These calculated values have been blurred a little, so none is exact

approximate HSE06 predicts that Ga at a site normally held by In as a nearest neighbour of Mo on the In sublattice in bixbyite In2O3 (Ia-3) has a pair binding energy for a Fermi level at the conduction band's bottom of 0.22 eV.

approximate HSE06 predicts that fluorine replacing an oxygen atom next to silicon at a gallium site in InGaZnO4 (P2/m) (an ordered alloy) has a defect-pair binding energy for F_O(+1) + Si_Ga(+1) → F_O–Si_Ga(+2) of -0.53 eV.

approximate HSE06 predicts that a nearest-neighbor pair of an extra, interstitial hydrogen atom and substitutional silicon on the gallium sublattice in zinc-blende GaAs (F-43m) has a binding energy (positive if they attract) (Si_Ga(+1) + H_i(+1) → Si_Ga–H_i(+2)) of -0.19 eV.

approximate HSE06 predicts that substitutional La on the Zr sublattice next to a H interstitial in HfZrO4 (Pc) (an ordered alloy) has a binding energy evaluated at mid-gap of 0.66 eV.